Calculated results with some random noise added

compound; symmetry; system; theory; remark; result
diamond cubic Si; Fd-3m; Ga occupying one Si site immediately neighbouring the P-on-Si substitution; approximate HSE06; -; binding energy at E_F = the conduction band's bottom 0.83 eV
monoclinic HfO2; -; Sn_Hf substitutional defect as a nearest neighbour of In substituting for Hf; approximate HSE06; -; binding energy of the complex formed via In_Hf(-1) + Sn_Hf(0) → In_Hf–Sn_Hf(-1) -0.15 eV
sapphire (Al2O3); -; La-on-Al substitution in the first coordination shell of Ga at a site normally held by Al; approximate HSE06; some electrons of Ga_Al(-2) may be the host's own; defect-pair binding energy for Ga_Al(-2) + La_Al(0) → Ga_Al–La_Al(-2) 0.5 eV